Estimated by a model fitted to DFT

When Imma MgB₇ (010) on Pnma SrHfO₃ (001) is calculated with surrogate r2SCAN+rVV10, the work of separation is 2.1 J/m². We ran surrogate r2SCAN+rVV10 on Pm-3m Ba3SnO(100) on I-42d CdSiAs2(101) (remark: this method failed a lab check: work of separation) and found that its work of separation is 1.3 J/m². We ran surrogate r2SCAN+rVV10 on Im-3m V (110) on I4/mmm Na₄OI₂ (001) (remark: this method failed a lab check: work of separation) and found that its work of separation is 0.5 J/m². When Fm-3m Th (111) on I4/mcm CuAl₂ (101) is calculated with surrogate r2SCAN+rVV10, the work of separation is 2.7 J/m². We ran surrogate r2SCAN+rVV10 on Rh (001)/SnO2-ended BaSnO₃ (001) (remark: this method failed a lab check: a work of adhesion's change between two substrates) and found that its work of separation is 2.3 J/m². When Cmcm ScSi (001) on Fddd TiSi₂ (111) is calculated with surrogate r2SCAN+rVV10, the work of separation is 2.2 J/m². We ran surrogate r2SCAN+rVV10 on P2₁/m HfTe₃ (001) on R-3m Pt₃Te₄ (0001) and found that its work of separation is 0.4 J/m². We ran surrogate r2SCAN+rVV10 on Fm-3m Cu (111) on P2₁3 PdGa (100) and found that its work of separation is 2.7 J/m². When F-43m BeSe (110) on P6₃22 BaAl₂O₄ (0001) is calculated with surrogate r2SCAN+rVV10, the work of separation is 1.1 J/m². When Pm-3m LaZn(110) on Fm-3m InTe(111) is calculated with surrogate r2SCAN+rVV10, the work of separation is 1.9 J/m². When P6/mmm ThNi2(10-10) on Cmc21 SrBi2Ta2O9(100) is calculated with surrogate r2SCAN+rVV10 (remark: this method failed a lab check: work of separation), the work of separation is 3.2 J/m². We ran surrogate r2SCAN+rVV10 on Pnma Co2Si(100) on I4/mmm In(101) and found that its work of separation is 2.8 J/m². We ran surrogate r2SCAN+rVV10 on Pnma CaTiO₃ (100) on F-43m NbRuSb (110) and found that its work of separation is 1.5 J/m². When P6₃/mcm Sc₅Ge₃ (10-11) on Pnma SrHfO₃ (001) is calculated with surrogate r2SCAN+rVV10 (remark: this method failed a lab check: work of separation), the work of separation is 1.8 J/m². We ran surrogate r2SCAN+rVV10 on P6₃mc MoN (10-10) on Fd-3m Co₃O₄ (100) (remark: this method failed a lab check: work of separation) and found that its work of separation is 3.5 J/m². We ran surrogate r2SCAN+rVV10 on Fm-3m LaMg₃ (110) on P6₃/mmc Ti₂AlC (0001) and found that its work of separation is 2.7 J/m².